# Approximate values from a learned model for real and hypothetical materials

- a-Ge22Te42Se36: ML-DFT (r2SCAN) (remark: a learned potential made the glass) static dielectric constant 15.6
- ZnBi2O4 (Fd-3m), Bi and Zn on each other's sites, charge: 0: ML-DFT (r2SCAN) energy to exchange two nearby atoms 1.02 eV
- Ba2LaPaO6 (C2/m): ML-DFT (r2SCAN) bulk modulus 111 GPa
- MgAu(100)/ZnSnSb2(100) Schottky contact: ML-r²SCAN+rVV10 with HSE06 band edges (remark: this method failed a lab check) electron barrier 0.34 eV
- Sr2MgAu3Bi4 (P-4m2): ML-r²SCAN+rVV10 predicted band gap 0.00 eV
- amorphous Co74Si13B13: ML-DFT (r2SCAN) (remark: a learned potential made the glass; the modulus is about 15% above a fully relaxed glass's) Young's modulus 175 GPa
- Ba4SbSe2 (I4_1/amd, tetragonal): ML-r²SCAN+rVV10 predicted band gap 0.00 eV
- ScFe2/AlGaN2(000-1) interface: ML-r²SCAN with HSE06 band edges (remark: this method failed a lab check) electron barrier 1.17 eV
- Y2Co15Ga2 (R-3m, rhombohedral): ML-DFT (r2SCAN) formation energy -0.12 eV/atom
- Y3Co2Pd (P4/mmm): ML-DFT (PBEsol) shear modulus 42.7 GPa
- RbCdMn(PO4)2 (P-1, triclinic): ML-r²SCAN+U electron effective mass 9.0 m_e
- Re(0001) contact to single-layer MoTe2: ML-r²SCAN+rVV10 with HSE06 band edges (remark: this method failed a lab check) electron barrier 0.60 eV